Estimates for ideal, clean interfaces

Task: estimate the estimated r²SCAN+rVV10 result for hexagonal CdS(10-10) on rhombohedral RbLuS2(0001).
Answer: work of separation 0.3 J/m²